Neural-network predictions for known or invented materials (not simulated directly)

ML-DD-RSH-CAM gives Fe on Er's site in Er3CuSnS7 (Pnnm) (remark: further charges may be stable; 4f levels left out) an acceptor ionization energy (0/−1) of 0.9 eV. ML-r²SCAN gives CrPFeGe (P321) a bulk modulus K of 114 GPa. ML-r²SCAN gives C14H11NO3S (P-1) a mh* of 9 m_0. ML-r²SCAN+rVV10 with HSE06 band edges gives a film of Al2O3 (0001) [R-3c] on Bi4Si3O12 (100) [I-43d], lattice match 2 a valence band offset ΔEv (positive if lower in Bi4Si3O12) of -0.1 eV. ML-r²SCAN predicts that AlZn3TlOS4 (P1) has a formation energy from the elements of -1.2 eV atom⁻¹. ML-HSE06 + spin-orbit coupling predicts that Ge/Al0.5Ga0.5As0.8125Sb0.1875 on GaAs(001) (remark: this method failed a lab check) has a valence band offset ΔEv (positive if lower in Al0.5Ga0.5As0.8125Sb0.1875) of 0.6 eV. ML-r²SCAN with HSE06 band edges gives the InAs (110)/Sc5Si3 interface (remark: this method failed a lab check) a Schottky barrier height for electrons of -0.5 eV. ML-r²SCAN predicts that pyrochlore Pt2Y2O7 (remark: without LO-TO splitting) has a highest Γ-point phonon frequency of 685 cm-1. an ML model of a dielectric-dependent hybrid + spin-orbit coupling gives the junction between β-Ga1.25Al0.75O3 and β-In0.25Al0.75GaO3 (substrate: β-Ga2O3(010)) (remark: this method failed a lab check) a conduction band offset ΔEc (positive if lower in β-Al0.75Ga1.25O3) of -0.3 eV. ML-r²SCAN predicts that Zr3Bi on a-Al2O3 (remark: a learned potential made the glass) has a work of separation with slabs frozen at the interface geometry of 1.4 J/m2. ML-r²SCAN+rVV10 predicts that Ga2O3 (100) [C2/m] covered by KAs (001) [P212121] (remark: this method failed a lab check) has a W_sep of 0.5 J/m2. ML-HSE predicts that amorphous Si0.7Y0.3O1.85 (remark: a learned potential made the glass) has an estimated energy gap including band tails of 5.8 eV. ML-r²SCAN with HSE06 band edges predicts that a Sn vacancy in SnAlBaH (P3221) (remark: further charges may be stable) has a (+1/0) CTL above the VBM of 0.3 eV. ML-HSE06+D3 predicts that HgBiF8 (P-1) has an estimated bandgap of 2.9 eV. ML-r²SCAN gives amorphous Si76Y12Mg12 oxynitride with 38% N (remark: a learned potential made the glass) a formation energy per atom of -2.2 eV atom⁻¹. ML-r²SCAN predicts that Ti2Sc2GdNdO10 (Cm) has a formation energy from the elements of -3.7 eV atom⁻¹. ML-r²SCAN+rVV10 predicts that Fddd BaAu2P4(001) on P-3m1 Nd2O3(0001) (remark: this method failed a lab check) has a W_sep of 0.8 J/m2. ML-r²SCAN+rVV10 predicts that amorphous B52Si48 oxynitride with 24% N (remark: a learned potential made the glass) has a tensile modulus of 65 GPa. ML-r²SCAN gives PdYAs (P63mc) a formation energy from the elements of -1.3 eV atom⁻¹. ML-HSE gives PbRa2O4 (F-43m) an ε_inf of 4.0. ML-r²SCAN+rVV10 predicts that the (011) face of Y2O4 (P21/c) has a VBM depth below vacuum of 5.6 eV. ML-r²SCAN+rVV10 with HSE06 band edges gives Pnma Sn2S3(001) on P21/c TaON(111) a valence band offset ΔEv (positive if lower in TaON) of 1.8 eV. ML-r²SCAN gives ScCsS2 (C2/c) a high-frequency dielectric constant ε∞ (r2SCAN) of 3.7. ML-r²SCAN gives AgBaAs4Se3S3 (P21/c) a mh* of 2.5 m_0. ML-HSE gives SnVPdMn (F-43m) an estimated bandgap of 0.0 eV. ML-HSE06 + spin-orbit coupling gives the junction between In0.5Al0.5As0.5Sb0.5 and In0.1875Al0.8125As0.75Sb0.25 (substrate: GaSb(001)) (remark: this method failed a lab check) a conduction band offset ΔEc (positive if lower in In0.5Al0.5As0.5Sb0.5) of 0.1 eV. ML-r²SCAN gives the (010) surface of LiPtRhO4 (P21/m) a VBM depth below vacuum of 4.8 eV. ML-r²SCAN+rVV10 predicts that amorphous Ag0.41Ge0.08Te0.51 (remark: a learned potential made the glass) has a density ρ of 7.0 g/cm³. ML-HSE06 on a learned potential's paths gives Cd vacancy migration in Cd2ZnO3 (R-3m) (ion charge: 2, path: the easiest) a migration energy barrier of 0.8 eV. ML-r²SCAN+rVV10 with HSE06 band edges gives a film of LaCuO2 (01-12) [R-3m] on HfGeTe4 (010) [Cmc21], lattice match 2 a valence band offset ΔEv (positive if lower in HfGeTe4) of -1.1 eV. ML-r²SCAN+rVV10 gives Sb(0001) on TaB(111) (CrB structure) (remark: this method failed a lab check) a W_sep of 1.4 J/m2. ML-r²SCAN+rVV10 predicts that R-3m PtTe(0001) on Fm-3m YN(100) (remark: this method failed a lab check) has a W_sep of 0.7 J/m2.